| Crystal | Space group | Method | Result |
|---|---|---|---|
| LaScIr4 | F-43m | ML-DFT (r2SCAN) | interband contribution to ε2 at 1.5 eV 55 |
| Sr4ZnGa3 | Imm2 | ML-DFT (r2SCAN) | predicted band gap in the presence of spin-orbit coupling 0.0 eV |